Bi (space group R-3m), dilute Cr solute by ML-r²SCAN+rVV10 => solution energy relative to the elemental solute 1.63 eV
Na3SrTl2As8P3O33 (space group P212121) by ML-r²SCAN+rVV10 => rigidity modulus 24.0 GPa
SrGa5 (space group P6/mmm) by ML-DFT (r2SCAN) => enthalpy of formation -0.22 eV per atom
Sr2Ag4In (space group R-3m) by ML-DFT (r2SCAN) => plasma energy ħω_p 3.77 eV
Ba2HfOS3 (space group Pnnm) by ML-DFT (r2SCAN) => conduction-band effective mass 0.51 m₀
In5P8S5 (space group C2) by ML-DFT (r2SCAN) (remark: without LO-TO splitting) => maximum zone-center phonon frequency (no LO-TO splitting) 477 1/cm
Al5Zn5Ir4Au (space group P4/mmm) by ML-DFT (r2SCAN) => incompressibility 167 GPa
LiNi2B2 (space group P4/mbm) by ML-DFT (r2SCAN) => resistivity ρ at 300 K 16.8 micro-ohm cm
V2AlC (0001)/rhombohedral Ga2O3 (0001) Schottky contact by ML-r²SCAN+rVV10 with HSE06 band edges (remark: this method failed a lab check) => Φ_Bn 0.32 eV
LuW gate electrode on a-ZrO2 by ML-DFT (r2SCAN) (remark: a learned potential made the glass; this method failed a lab check) => effective work function of the metal on the dielectric 3.57 eV
interface of In0.6875Ga0.3125As0.5625P0.4375 with InP, strained to In0.5Al0.5As (001) by ML-HSE06+SOC (remark: this method failed a lab check) => band offset CBM(InP) − CBM(In0.6875Ga0.3125As0.5625P0.4375) 0.20 eV
Li2PtO2 (space group I4/mmm) by ML-r²SCAN+rVV10 => conduction-band effective mass 0.98 m₀